ML estimates for real and hypothetical materials (not calculations).

Task: estimate the ML-r2SCAN+rVV10 result for MgMoO4(110)/AgCl(100) (remark: this method failed a lab check).
Answer: work of separation 0.46 J/m²

Q: What does ML-r2SCAN+rVV10 give for C2/m Ni3Sn4(100) on P63/m Sr3GaN3(0001) (remark: this method failed a lab check)?
A: The work of separation is 1.84 J/m².

Q: What does ML-r2SCAN+rVV10 give for NdSb(100)/CaO(100) (remark: this method failed a lab check)?
A: The work of separation is 0.60 J/m².

Task: estimate the ML-r2SCAN+rVV10 result for Xe(111)/BaAgP(0001) (remark: this method failed a lab check).
Answer: work of separation 0.17 J/m²

Task: estimate the ML-r2SCAN+rVV10 result for Fm-3m NiSi2(111) on Fd-3m LaRh2(100) (remark: this method failed a lab check).
Answer: work of separation 3.57 J/m²

Q: What does ML-r2SCAN+rVV10 give for P4/nmm BiOBr(001) on P4/nmm TmOI(001), fit 2 (remark: this method failed a lab check)?
A: The work of separation is 0.24 J/m².

Q: What does ML-r2SCAN+rVV10 give for NaInS2(10-14)/ZnGa2O4(100) (remark: this method failed a lab check)?
A: The work of separation is 1.22 J/m².

Q: What does ML-r2SCAN+rVV10 give for Cu(110)/Zn2SnO4(101) [spinel (111)] (remark: this method failed a lab check)?
A: The work of separation is 1.87 J/m².

Q: What does ML-r2SCAN+rVV10 give for InSe(0001) (P63/mmc)/Ba2In2O5(100) (remark: this method failed a lab check)?
A: The work of separation is 0.60 J/m².

Task: estimate the ML-r2SCAN+rVV10 result for MoSe2(0001)/CsS(010) (remark: this method failed a lab check).
Answer: work of separation 0.27 J/m²

Q: What does ML-r2SCAN+rVV10 give for Pm-3m YB6(111) on Pa-3 MgTe2(100) (remark: this method failed a lab check)?
A: The work of separation is 0.60 J/m².

Q: What does ML-r2SCAN+rVV10 give for ZnTe(100)/Pb2ZrTiO6(110) [perovskite (100)] (remark: this method failed a lab check)?
A: The work of separation is 0.84 J/m².

Q: What does ML-r2SCAN+rVV10 give for BaSiF6(11-20)/rhombohedral Ga2O3(0001) (remark: this method failed a lab check)?
A: The work of separation is 0.62 J/m².

Q: What does ML-r2SCAN+rVV10 give for Ca2Ta2O7(110)/Bi4Si3O12(110) (remark: this method failed a lab check)?
A: The work of separation is 1.18 J/m².

Task: estimate the ML-r2SCAN+rVV10 result for ZnSnAs2(110)/BiTaO4(010) (remark: this method failed a lab check).
Answer: work of separation 0.61 J/m²

Task: estimate the ML-r2SCAN+rVV10 result for I4/mmm Ca2ZnN2(001) on F-43m AlSb(110), fit 2 (remark: this method failed a lab check).
Answer: work of separation 0.69 J/m²

Task: estimate the ML-r2SCAN+rVV10 result for Ti3Al(0001)/tetragonal ZrO2(101) (remark: this method failed a lab check).
Answer: work of separation 2.56 J/m²

Task: estimate the ML-r2SCAN+rVV10 result for Pd7Se4(100)/cubic CuI(111)B, lattice match 3 (remark: this method failed a lab check).
Answer: work of separation 1.10 J/m²

Q: What does ML-r2SCAN+rVV10 give for TiS3(001)/K3AuO(100) (remark: this method failed a lab check)?
A: The work of separation is 0.65 J/m².

Task: estimate the ML-r2SCAN+rVV10 result for ZrS3(001)/MgF2(100), lattice match 3 (remark: this method failed a lab check).
Answer: work of separation 0.19 J/m²

Q: What does ML-r2SCAN+rVV10 give for Ba3As2O8(01-15)/BiOF(001) (remark: this method failed a lab check)?
A: The work of separation is 0.69 J/m².

Task: estimate the ML-r2SCAN+rVV10 result for YRh2(110)/CuScS2(11-20) (remark: this method failed a lab check).
Answer: work of separation 2.23 J/m²

Task: estimate the ML-r2SCAN+rVV10 result for NaYS2(10-14)/YOF(0001) (remark: this method failed a lab check).
Answer: work of separation 0.61 J/m²

Q: What does ML-r2SCAN+rVV10 give for P6322 BaAl2O4(0001) on Fd-3m Ge(111) (remark: this method failed a lab check)?
A: The work of separation is 1.25 J/m².

Task: estimate the ML-r2SCAN+rVV10 result for Al(111)/GaP(110) (remark: this method failed a lab check).
Answer: work of separation 1.04 J/m²

Q: What does ML-r2SCAN+rVV10 give for Fm-3m SrCl2(111) on F-43m BN(100) (remark: this method failed a lab check)?
A: The work of separation is 0.56 J/m².

Task: estimate the ML-r2SCAN+rVV10 result for P63/mmc La(0001) on Pnma SnS(100) (remark: this method failed a lab check).
Answer: work of separation 2.06 J/m²

Q: What does ML-r2SCAN+rVV10 give for Fm-3m Ag(100) on I-4 Cu2ZnSnS4(100) (remark: this method failed a lab check)?
A: The work of separation is 1.17 J/m².

Task: estimate the ML-r2SCAN+rVV10 result for Cc Cu2GeSe3(010) on R-3m Bi(01-12) (remark: this method failed a lab check).
Answer: work of separation 0.49 J/m²

Task: estimate the ML-r2SCAN+rVV10 result for R-3 Ba2BiSbO6(10-11) on R-3m RbHoS2(0001) (remark: this method failed a lab check).
Answer: work of separation 0.88 J/m²

Task: estimate the ML-r2SCAN+rVV10 result for C2/m In2Ge2O7(110) on P4/mmm CuAu(001) (remark: this method failed a lab check).
Answer: work of separation 1.88 J/m²

Task: estimate the ML-r2SCAN+rVV10 result for I4/mmm SrGa4(101) on R3m InSe(0001) (remark: this method failed a lab check).
Answer: work of separation 0.64 J/m²